Predictions of a model fitted to DFT (not first-principles results):

When amorphous In-Zn-W-O (cation ratio In:Zn:W = 59:34:7) is calculated with ML-r2SCAN+rVV10 (remark: a learned potential made the glass), the material density is 6.64 g/cc.
We ran ML-r2SCAN on amorphous nickel-titanium (72 at.% Ni and 28 at.% Ti) (remark: a learned potential made the glass) and found that its material density is 7.71 g/cc.
When amorphous Ta50La28Ti22 oxide is calculated with ML-r2SCAN+rVV10 (remark: a learned potential made the glass), the material density is 6.76 g/cc.
We ran ML-r2SCAN+rVV10 on amorphous Si-Al-P-Ba-O (cation ratio Si:Al:P:Ba = 64:15:11:10) (remark: a learned potential made the glass) and found that its material density is 2.68 g/cc.
When amorphous germanium-antimony-selenium-sulfur (47 at.% Ge, 12 at.% Sb, 31 at.% Se and 10 at.% S) is calculated with ML-r2SCAN+rVV10 (remark: a learned potential made the glass), the material density is 4.81 g/cc.
When amorphous Zn-Si-W-O (cation ratio Zn:Si:W = 50:37:13) is calculated with ML-r2SCAN+rVV10 (remark: a learned potential made the glass), the material density is 4.44 g/cc.
We ran ML-r2SCAN+rVV10 on amorphous silver-tin-silicon (18 at.% Ag, 12 at.% Sn and 70 at.% Si) (remark: a learned potential made the glass) and found that its material density is 5.06 g/cc.
We ran ML-r2SCAN+rVV10 on amorphous Ta-Zr-O (cation ratio Ta:Zr = 55:45) (remark: a learned potential made the glass) and found that its material density is 6.88 g/cc.
When amorphous tellurium-sulfur (82 at.% Te and 18 at.% S) is calculated with ML-r2SCAN+rVV10 (remark: a learned potential made the glass), the material density is 5.32 g/cc.
When amorphous Si23.7Sr15.4B4.8O28N28 is calculated with ML-r2SCAN+rVV10 (remark: a learned potential made the glass), the material density is 3.42 g/cc.
We ran ML-r2SCAN+rVV10 on amorphous Ba/Zr-doped Ta2O5 (13 cation % Ba and 3 cation % Zr) (remark: a learned potential made the glass) and found that its material density is 7.30 g/cc.
We ran ML-r2SCAN+rVV10 on amorphous IGTO (Sn:Ga:In = 52:36:12) (remark: a learned potential made the glass) and found that its material density is 6.27 g/cc.
We ran ML-r2SCAN+rVV10 on amorphous barium-antimony-tellurium-selenium (27 at.% Ba, 17 at.% Sb, 34 at.% Te and 22 at.% Se) (remark: a learned potential made the glass) and found that its material density is 5.39 g/cc.
When amorphous Si57Sr26Sc13Al4 oxide is calculated with ML-r2SCAN+rVV10 (remark: a learned potential made the glass), the material density is 3.17 g/cc.
We ran ML-r2SCAN+rVV10 on amorphous Zn-Hf-W-Ga-O (cation ratio Zn:Hf:W:Ga = 41:29:18:12) (remark: a learned potential made the glass) and found that its material density is 6.97 g/cc.
When amorphous lanthanum-germanium-arsenic-antimony (34 at.% La, 28 at.% Ge, 26 at.% As and 12 at.% Sb) is calculated with ML-r2SCAN+rVV10 (remark: a learned potential made the glass), the material density is 6.07 g/cc.
We ran ML-r2SCAN+rVV10 on amorphous Si29Sr14.3O25.5N31.2 (remark: a learned potential made the glass) and found that its material density is 3.48 g/cc.
We ran ML-r2SCAN+rVV10 on amorphous Al38.2B7.3O27.3N27.3 (remark: a learned potential made the glass) and found that its material density is 2.95 g/cc.
When amorphous Y-doped HfO2 (14 cation % Y) is calculated with ML-r2SCAN+rVV10 (remark: a learned potential made the glass), the material density is 8.95 g/cc.
When amorphous La-Si-Ta-O (cation ratio La:Si:Ta = 52:40:8) is calculated with ML-r2SCAN+rVV10 (remark: a learned potential made the glass), the material density is 5.20 g/cc.
When amorphous Ti-Bi-Zn-O (cation ratio Ti:Bi:Zn = 53:30:17) is calculated with ML-r2SCAN+rVV10 (remark: a learned potential made the glass), the material density is 6.04 g/cc.
We ran ML-r2SCAN+rVV10 on amorphous Nb-Si-Ti-O (cation ratio Nb:Si:Ti = 75:21:4) (remark: a learned potential made the glass) and found that its material density is 3.73 g/cc.
We ran ML-r2SCAN+rVV10 on amorphous B-doped HfO2 (16 cation % B) (remark: a learned potential made the glass) and found that its material density is 8.61 g/cc.
We ran ML-r2SCAN+rVV10 on amorphous Ta-Ti-Ga-O (cation ratio Ta:Ti:Ga = 50:38:12) (remark: a learned potential made the glass) and found that its material density is 6.14 g/cc.
When amorphous Ta-Hf-Al-Nb-O (cation ratio Ta:Hf:Al:Nb = 44:23:21:12) is calculated with ML-r2SCAN+rVV10 (remark: a learned potential made the glass), the material density is 6.89 g/cc.
When amorphous Si88Ge12 oxide is calculated with ML-r2SCAN+rVV10 (remark: a learned potential made the glass), the material density is 2.40 g/cc.
When amorphous germanium-arsenic-antimony-tellurium (22 at.% Ge, 23 at.% As, 12 at.% Sb and 43 at.% Te) is calculated with ML-r2SCAN+rVV10 (remark: a learned potential made the glass), the material density is 5.43 g/cc.
We ran ML-r2SCAN+rVV10 on amorphous magnesium-nickel-tellurium-selenium (47 at.% Mg, 5 at.% Ni, 27 at.% Te and 21 at.% Se) (remark: a learned potential made the glass) and found that its material density is 4.07 g/cc.
We ran ML-r2SCAN on amorphous iron-cobalt-boron (36 at.% Fe, 25 at.% Co and 39 at.% B) (remark: a learned potential made the glass) and found that its material density is 7.26 g/cc.
We ran ML-r2SCAN+rVV10 on amorphous germanium-arsenic-antimony-tellurium (12 at.% Ge, 9 at.% As, 9 at.% Sb and 70 at.% Te) (remark: a learned potential made the glass) and found that its material density is 5.57 g/cc.
We ran ML-r2SCAN+rVV10 on amorphous B-Si-Al-Hf-O (cation ratio B:Si:Al:Hf = 56:31:7:6) (remark: a learned potential made the glass) and found that its material density is 2.42 g/cc.
We ran ML-r2SCAN+rVV10 on amorphous Hf26.8La12.1O39.7N21.4 (remark: a learned potential made the glass) and found that its material density is 8.56 g/cc.